Crystal, Symmetry, Functional, Result
YTh2ScGe4, "Cmcm, #63", ML-r2SCAN meta-GGA, formation enthalpy -0.85 eV/atom
WN contact on Ga2AsSb (001), -, ML-r2SCAN meta-GGA, interfacial energy σ -1.02 J/m^2